Values estimated by a neural network for known or invented materials (not calculations)

- CrMg$_{3}$N$_{4}$ (Pmn2$_{1}$), (010) facet, from the bulk band edges: ML-HSE06 ionization energy 5.13 eV
- AgCu$_{2}$Lu$_{6}$Se$_{12}$ (Imm2): ML-PBEsol resistivity ρ at 300 K 93 μΩ cm
- BaH$_{2}$VO$_{4}$·H$_{2}$O (P2$_{1}$/m), (100) facet, from the bulk band edges: ML-r2SCAN+rVV10 ionization energy 4.13 eV
- Nb$_{6}$Si$_{2}$P$_{9}$O$_{38}$ (Pmm2): ML-HSE06 formation energy per atom -2.52 eV per atom
- SnSrO$_{3}$ (I4/mcm), O-site N: ML-HSE06 (remark: further charges may be stable) (0/-1) charge transition level above the VBM 2.28 eV
- GaMgAsSe (Pmn2$_{1}$): ML-r²SCAN bulk modulus B$_{0}$ 58 GPa
- face-centered tetragonal In, Sn at infinite dilution: ML-r²SCAN solution energy relative to the elemental solute 0.41 eV
- 1L-GeSe supported on iron(110): ML-r2SCAN+rVV10 with HSE06 band edges (remark: this method failed a lab check) electron injection barrier 1.00 eV
- amorphous AsSbTeSe (atomic ratio As:Sb:Te:Se = 40:15:39:6): ML-r2SCAN+rVV10 (remark: a learned potential made the glass) elastic modulus (E) 21.1 GPa
- Zn$_{2}$MgTe$_{2}$Se (Cmc2$_{1}$): ML-r2SCAN+rVV10 m$_{e}$* 0.162 m0
- Ga$_{3}$MgGeP$_{5}$ (I$\bar{4}$2d), Mg-site Li: ML-r2SCAN+rVV10 with HSE06 band edges (remark: further charges may be stable) (0/-1) charge transition level above the VBM 0.09 eV
- LiCsSi$_{16}$TeS$_{31}$ (P4/nmm): ML-r2SCAN+rVV10 formation energy per atom -0.75 eV per atom